Approximate values from a learned model (not simulated directly)

[ML-r2SCAN with HSE06 band edges] RhSn contact on ZnO(000-1) (remark: this method failed a lab check): n-type SBH = 0.33 eV
[ML-r2SCAN] orthorhombic La2MgGa (Cmcm): plasma frequency ω_p = 2.30 eV
[ML-r2SCAN] ScTi4N5 (Immm), (011) surface: work function φ = 2.87 eV
[ML-r2SCAN+rVV10] cubic KCl(100) on top of hexagonal MoN(10-10) (remark: this method failed a lab check): work of separation per unit area = 0.60 J m⁻²